Read every value below as a machine-learned estimate of what the stated method would give, not as a calculation or measurement. Some random noise has been added.

The predicted interstitial trapping energy (energy before capture minus energy after, neutral charge states throughout) for the defect in Ge made by adding the Zn_i defect to a vacancy decorated with one Zn on adjacent substitutional sites, using estimated HSE06, is about 4.40 eV.
Estimated r2SCAN+rVV10 relaxed work of separation (cost per unit area of detaching the film, with the impurity on the more favourable face) for Pd(001) on ZrO2(-111) (baddeleyite structure) with 1 ML of Mn trapped beneath the film (remark: this method failed a lab check: a work of adhesion's change between two substrates): 2.16 J/m2.
Applied to Pt(111) in contact with antifluorite-type Li2O(111) across an interface containing 3.2e14 atoms/cm² of Cl (remark: not checked against measurements), estimated r2SCAN gives the relaxed separation energy per unit area as 0.24 J/m².
The entry for the Zn interstitial at the boundary between SiGe(001) and a film of Al (remark: an idealized interface) records the estimated r2SCAN interface segregation energy as -2.1 eV.
The estimated r2SCAN value of the interface segregation energy (lowest-energy interface site minus semiconductor bulk site) for the Pt3Sn/Ge(110) interface with Pt at an interstitial site (remark: an idealized interface) is about -2.9 eV.
Using estimated HSE06, we find that the defect-pair binding energy (all species neutral, positive for attraction) for the nearest-neighbour configuration of F substituting for O and Ru substituting for Be in wurtzite BeO is about 1.33 eV.
Within estimated r2SCAN, the segregation energy (minimum dopant energy over interface sites minus its energy within the semiconductor) for Mg on the Si sublattice at the Si(110) face beneath a layer of Y (hcp) (remark: an idealized interface) comes to about -1.81 eV.
At the estimated HSE06 level, the neutral binding energy (referenced to the two isolated neutral defects, positive if pairing is favoured) for ZnS containing substitutional Te on the S site and the Cu_i defect as nearest neighbours is 0.2 eV.
If you need the interfacial segregation energy (energy at the preferred interface site, taking the semiconductor interior as zero) for an interstitial Mo atom at the interface between Ti2Pd (relaxed from COD 1522585) and Si(110) (remark: an idealized interface), estimated r2SCAN gives -2.0 eV.
Turning to a layer of Ce(111) on a substrate of ZrC(001) (rock salt structure) with B at 4.5 atoms per nm² sandwiched between them (remark: this method has passed no lab check, and failed one on pairs that react), the estimated r2SCAN+rVV10 relaxed work of separation (impurity left on the energetically preferred surface) amounts to 2.53 J/m2.
Estimated relaxed work of separation (cost per unit area of detaching the film, with the impurity on the more favourable face) for the Cr(110)/B-ended ScB2(11-21) (aluminium diboride structure) stack with 3.6e14 atoms/cm² of F between the layers (remark: not checked against measurements) (estimated r2SCAN): about 3.30 J/m².
Modelling the nearest-neighbour pair of C occupying one Al site and Cl occupying one N site in AlN with estimated HSE06, one finds that the neutral-pair binding energy (positive when the pair is more stable than its separate neutral parts) is 3.0 eV.
Estimated HSE06 puts the trap binding energy (last interstitial only, all species neutral, positive if trapped) for one Cr atom in an interstitial position held at a dopant-vacancy complex of composition ZnV in germanium at about 2.5 eV.
The segregation energy per dopant atom obtained with estimated r2SCAN for a single Au interstitial at the boundary between Ge(111) and a film of Os (remark: an idealized interface) is -1.7 eV.
Using estimated HSE06, we find that the binding energy (cost of moving the two defects far apart, all species neutral) for the Cl_N substitutional defect directly beside an interstitial Cu atom in bulk hexagonal BN is 2.22 eV.
In this work, the segregation energy (final minus initial energy as the dopant leaves the semiconductor interior for the best interface site) for one Cl atom in an interstitial position where Mo3Si meets Ge(110) (remark: an idealized interface) at the estimated r2SCAN level is about -2.7 eV.
In estimated HSE06, the defect binding energy (pair and separate parts all uncharged, positive means bound) associated with the nearest-neighbour pair of Sr on the B sublattice and vanadium substituting for B in cubic BN is about 4.1 eV.
Turning to an interface between ErAu and Si(111) containing the Ge_Si substitutional defect (remark: an idealized interface), the estimated r2SCAN bulk-to-interface segregation energy amounts to -0.2 eV.
